Crystal	Functional	Shortest interatomic distance across the interface [Å]
film of SrBi2O4(100) (C2/m) on Ga2AsP(100) (P-4m2) [zincblende (110)]	ML-r2SCAN+rVV10	1.97
film of GaAs(110) (F-43m) on LaSF(001) (P4/nmm)	ML-r2SCAN+rVV10	2.46
film of Ti2AlN(0001) (P6_3/mmc) on SrZrO3(110) (Pm-3m)	ML-r2SCAN+rVV10	2.00
film of W(110) (Im-3m) on Sr2Nb2O7(010) (Cmc2_1)	ML-r2SCAN+rVV10	2.04
film of PbCl2(100) (Pnma) on Co2FeAl(110) (Fm-3m)	ML-r2SCAN+rVV10	2.24
film of C(110) (Fd-3m) on HfB12(100) (Fm-3m)	ML-r2SCAN+rVV10	1.61
film of Li2S(111) (Fm-3m) on Si(100) (Fd-3m), fit 2	ML-r2SCAN+rVV10	2.31
Fm-3m NbC(100) on I-42d CuInS2(110)	ML-r2SCAN+rVV10	2.15